Calculated results with some random noise added

[approximate HSE06] rutile titanium dioxide, arsenic interstitial migration, 5+ charge state (remark: The test that the top is a first-order saddle didn't settle): migration barrier (along [0 0 1]) = 0.72 eV